A fitted model's guesses for materials that may not exist (not calculations).

Calculations on the Ba4Sb2O (001)/InNbO4 (010) interface with ML-r2SCAN+rVV10 with HSE06 band edges yield a valence band step from InNbO4 to Ba4Sb2O of 3.6 eV. With ML-r2SCAN+rVV10 with HSE06 band edges, we obtain for the trigonal La2O3 (0001)/Bi2Ti4O11 (20-1) interface, coincidence cell 2 a valence band step from Bi2Ti4O11 to La2O3 of 0.1 eV. With ML-r2SCAN+rVV10 with HSE06 band edges, we obtain for the MgBr2 (0001)/LaP (100) interface a valence band step from LaP to MgBr2 of -4.2 eV. Calculations on F-43m GaSb(110) on C2/c BiVO4(010) with ML-r2SCAN+rVV10 with HSE06 band edges yield a valence band step from BiVO4 to GaSb of 2.8 eV. With ML-r2SCAN+rVV10 with HSE06 band edges, we obtain for P-3m1 Ge2Sb2Te5(0001) on R3m Sb2TeSe2(0001) a valence band step from Sb2TeSe2 to Ge2Sb2Te5 of 0.4 eV. With ML-r2SCAN+rVV10 with HSE06 band edges, we obtain for the Sr2B2O5 (001)/HfSiO4 (101) interface, coincidence cell 3 a valence band step from HfSiO4 to Sr2B2O5 of 0.2 eV. With ML-r2SCAN+rVV10 with HSE06 band edges, we obtain for R-3c LaAlO3(0001) on Pna21 ZnGeN2(100) a valence band step from ZnGeN2 to LaAlO3 of -2.1 eV. With ML-r2SCAN+rVV10 with HSE06 band edges, we obtain for the Bi2Al4O9 (001)/Ge (110) interface, coincidence cell 2 a valence band step from Ge to Bi2Al4O9 of -2.8 eV. Calculations on the cubic CdS (110)/Si (110) interface with ML-r2SCAN+rVV10 with HSE06 band edges yield a valence band step from Si to CdS of -1.6 eV. Calculations on the RbNdS2 (10-11)/La2Sn2O7 (100) interface with ML-r2SCAN+rVV10 with HSE06 band edges (remark: 4f levels left out) yield a valence band step from La2Sn2O7 to RbNdS2 of 1.2 eV. Calculations on the BaI2 (100)/hexagonal GaN (10-10) interface with ML-r2SCAN+rVV10 with HSE06 band edges yield a valence band step from GaN to BaI2 of -0.3 eV. With ML-r2SCAN+rVV10 with HSE06 band edges, we obtain for the SnTe (100)/RuSe2 (100) interface a valence band step from RuSe2 to SnTe of 1.3 eV. With ML-r2SCAN+rVV10 with HSE06 band edges, we obtain for the InS (010)/A-type Sm2O3 (0001) interface (remark: 4f levels left out) a valence band step from Sm2O3 to InS of 1.4 eV. Calculations on the ZnWO4 (010)/MgI2 (0001) interface with ML-r2SCAN+rVV10 with HSE06 band edges yield a valence band step from MgI2 to ZnWO4 of -1.3 eV. Calculations on the LaYO3 (100)/SiO2 (100) [I-42d] interface, coincidence cell 3 with ML-r2SCAN+rVV10 with HSE06 band edges yield a valence band step from SiO2 to LaYO3 of 2.0 eV. Calculations on Fm-3m NaBr(110) on F-43m InP(110) with ML-r2SCAN+rVV10 with HSE06 band edges yield a valence band step from InP to NaBr of -2.4 eV. Calculations on P4/nmm BaZrN2(001) on F-43m SiC(110) with ML-r2SCAN+rVV10 with HSE06 band edges yield a valence band step from SiC to BaZrN2 of 0.9 eV. Calculations on the Ga2AsP (100) [zincblende (110)]/BaNiF6 (11-20) interface with ML-r2SCAN+rVV10 with HSE06 band edges yield a valence band step from BaNiF6 to Ga2AsP of 3.5 eV. With ML-r2SCAN+rVV10 with HSE06 band edges, we obtain for Fmmm Cs2P3(001) on I-42d ZnGeP2(110) a valence band step from ZnGeP2 to Cs2P3 of 1.0 eV. With ML-r2SCAN+rVV10 with HSE06 band edges, we obtain for the KErTe2 (10-14)/CdSnP2 (100) interface (remark: 4f levels left out) a valence band step from CdSnP2 to KErTe2 of 0.2 eV. With ML-r2SCAN+rVV10 with HSE06 band edges, we obtain for the MgS (100)/LiC (101) interface a valence band step from LiC to MgS of 1.4 eV. With ML-r2SCAN+rVV10 with HSE06 band edges, we obtain for the BaNiF6 (11-20)/SnO2 (101) interface a valence band step from SnO2 to BaNiF6 of -2.3 eV. Calculations on P3121 GaPO4(10-12) on P4/nmm AcOCl(001) with ML-r2SCAN+rVV10 with HSE06 band edges yield a valence band step from AcOCl to GaPO4 of -1.8 eV. With ML-r2SCAN+rVV10 with HSE06 band edges, we obtain for the BaZrO3 (110)/As2S3 (010) interface a valence band step from As2S3 to BaZrO3 of -1.2 eV.